Learned estimates of DFT results (not simulated directly):

Calculations on amorphous Sn46Ni28Zn26 oxide with ML-r²SCAN+rVV10 (remark: a learned potential made the glass) yield a Young's modulus E of 117 GPa.